Estimates, from a fitted model

Columns: ML-estimated melting temperature T_m [K]; ML-estimated Debye temperature [kelvins]; ML-estimated volume modulus [GPa]
Cs3EuF6 | 1166 183 27.2
AlGa₂N₃ | 2253 695 203
V₃HoH₁₈ | 664 454 38.1
Cu₃₈Sr₉ | 1108 270 76
MoCaSe₃ | 1382 243 56
Tl₂SeCl₆ | 675 147 20.4
CaCu | 847 238 35.3
NdNa₃I₆ | 797 126 13.0